| crystal | space group | theory | remark | highest optical phonon frequency at Γ [cm-1] |
|---|---|---|---|---|
| Rb8Hg8I21Cl3 | P-1 | ML-r2SCAN+rVV10 | without LO-TO splitting | 224 |
| monoclinic BaCaAl₄O₇ | Cc, monoclinic | ML-r2SCAN+U | without LO-TO splitting | 895 |
| Ni2Ge6PdW3 | P63/mmc | ML-DFT-r2SCAN | without LO-TO splitting | 302 |
| ScAl2MoO6 | R-3m | ML-r2SCAN+U | without LO-TO splitting | 790 |
| Gd2WO6 | C2/c | ML-r2SCAN+U | without LO-TO splitting | 885 |
| ZnNi4O8 | R-3m | ML-r2SCAN+rVV10 | without LO-TO splitting | 663 |
| ZrTiO3 | Ibca | ML-DFT-r2SCAN | without LO-TO splitting | 649 |
| Li4ScOsO6 | C2 | ML-DFT-r2SCAN | without LO-TO splitting | 704 |